Estimates, from a fitted model

ML-estimated direct gap (Sn0.81In0.19S): 1.5 eV
ML-estimated direct gap (Si0.046Ge0.945Sn0.0072Al0.0018): 0.9 eV
ML-estimated direct gap (AgTb2I7): 3.1 eV